copper(II) chloride (CuCl<sub>2</sub>) (I4<sub>1</sub>/a, No. 88) | ML-r²SCAN | K<sub>0</sub> 17.4 GPa
Li4Fe2Pd9PtO16 (Imm2) | ML-r2SCAN+U | E<sub>form</sub> -1.14 eV/atom
FeIr<sub>3</sub>Pb<sub>7</sub>O<sub>11</sub> (P2<sub>1</sub>/c, No. 14) | ML-r²SCAN | E<sub>form</sub> -1.09 eV/atom
Si<sub>0.37</sub>Ti<sub>0.33</sub>Al<sub>0.3</sub>O<sub>x</sub> glass | ML-r²SCAN (remark: a learned potential made the glass) | static dielectric constant 8.9
barium digermanide (BaGe<sub>2</sub>) (P-3m1, No. 164) | ML-r²SCAN | E<sub>form</sub> -0.60 eV/atom
Ta<sub>2</sub>O<sub>5</sub>(100) with an Au(111) overlayer | ML-r2SCAN+rVV10 with HSE06 band edges | E<sub>c</sub> − E<sub>F</sub> at the interface 0.85 eV
K<sub>2</sub>Dy<sub>4</sub>Cu<sub>4</sub>Se<sub>9</sub> (C2/m, No. 12) | ML-HSE (remark: 4f levels left out) | predicted bandgap 1.70 eV
Ge–Te–S glass (32 at.% Ge, 9 at.% Te and 59 at.% S) | ML-r2SCAN+D3 (remark: a learned potential made the glass) | ΔE<sub>form</sub> -0.22 eV/atom
RaIrF<sub>5</sub> (P2<sub>1</sub>, No. 4) | ML-HSE | ε<sub>∞</sub> 2.54
NbSn<sub>2</sub> (Pnma, No. 62), one tin and one niobium atom with their lattice sites swapped, charge: 0 | ML-r²SCAN | total energy change on exchanging the positions of two nearby atoms 2.52 eV
SiO<sub>2</sub>/HfO<sub>2</sub> (amorphous, oxide dipole layer with Ba/Be = 50/50) | ML-r²SCAN (remark: a learned potential made the glass; this method failed a lab check; the HfO2 is largely crystalline) | Vth change -0.830 V
SrLaH<sub>5</sub> (Pnma, No. 62) | ML-r²SCAN | effective hole mass 0.77 m0